Surrogate-model predictions (not first-principles results).

- Ba8PtFe2 [C2/m]: ML-DFT (r2SCAN) estimated band gap with spin-orbit coupling 0.00 eV
- NdH2F [P63/mmc]: ML-hybrid DFT (HSE06) (remark: 4f levels left out) estimated band gap with spin-orbit coupling 2.53 eV